Q: What does ML-r2SCAN+rVV10 give for C₁₂H₁₄AgN₇O₃ [C2/c, monoclinic]?
A: The electron effective mass is 6 mₑ.

Q: What does ML-r2SCAN+rVV10 give for Rb<sub>2</sub>GdP<sub>2</sub>S<sub>7</sub> [No. 82]?
A: The electron effective mass is 5 mₑ.

Task: estimate the ML-r2SCAN meta-GGA result for Sr<sub>2</sub>Y<sub>2</sub>S<sub>5</sub> [No. 11].
Answer: electron effective mass 0.6 mₑ

Q: What does ML-r2SCAN meta-GGA give for SrLaYHfO6 [P21]?
A: The electron effective mass is 2.1 mₑ.

Q: What does ML-r2SCAN meta-GGA give for Mg<sub>4</sub>Ga<sub>6</sub>Te<sub>13</sub> [No. 217]?
A: The electron effective mass is 0.3 mₑ.

Task: estimate the ML-r2SCAN meta-GGA result for BaGa2O4 [Pna21].
Answer: electron effective mass 0.4 mₑ

Task: estimate the ML-r2SCAN+rVV10 result for Tl<sub>3</sub>Cd<sub>2</sub>Cl<sub>7</sub> [No. 14].
Answer: electron effective mass 0.8 mₑ

Q: What does ML-r2SCAN+rVV10 give for InAsTe3 [P21/c]?
A: The electron effective mass is 0.5 mₑ.